Approximate values from a learned model for known or invented materials (not calculations).

ML-r2SCAN+rVV10 run on P63/mmc Tb(10-10) on R-3m KDyS2(10-14) (remark: this method failed a lab check) finished: ideal work of separation = 1.03 J/m^2